Output of a DFT surrogate for possibly hypothetical materials (not first-principles results):

Calculations on CaSrZnGe (space group Pmmm) with ML-r2SCAN yield an absorptive part of the interband relative permittivity at 5 eV of 4.94. With ML-r2SCAN, we obtain for Mg₇Ni₃Ag₃₅Se₃₂ (space group No. 8) an absorptive part of the interband relative permittivity at 5 eV of 6.46. Calculations on TaTi₉Zn₃RuO₇ (space group No. 8) with ML-r2SCAN yield an absorptive part of the interband relative permittivity at 5 eV of 6.90. With ML-r2SCAN, we obtain for SrAu₄Ir (space group No. 216) an absorptive part of the interband relative permittivity at 5 eV of 5.70. With ML-r2SCAN, we obtain for Mg₂Ti (space group No. 164) an absorptive part of the interband relative permittivity at 5 eV of 2.37. Calculations on SrZr₃N₄ (space group No. 139) with ML-r2SCAN yield an absorptive part of the interband relative permittivity at 5 eV of 5.63. Calculations on Rb₄In₆AgPt₂Au₁₁ (space group No. 156) with ML-r2SCAN yield an absorptive part of the interband relative permittivity at 5 eV of 4.11. With ML-r²SCAN+rVV10, we obtain for BaYPdZn (space group No. 160) an absorptive part of the interband relative permittivity at 5 eV of 3.87. With ML-r2SCAN, we obtain for YMg2Ni2 (space group I4/mmm) an absorptive part of the interband relative permittivity at 5 eV of 3.51. Calculations on Ag₄RhSn (space group No. 26) with ML-r2SCAN yield an absorptive part of the interband relative permittivity at 5 eV of 5.76. Calculations on BaAl₂ (space group No. 15) with ML-r2SCAN yield an absorptive part of the interband relative permittivity at 5 eV of 4.10. Calculations on Mn₁₄Tl₂Ag₃Os₉O₂₇ (space group No. 25) with ML-r2SCAN yield an absorptive part of the interband relative permittivity at 5 eV of 4.26.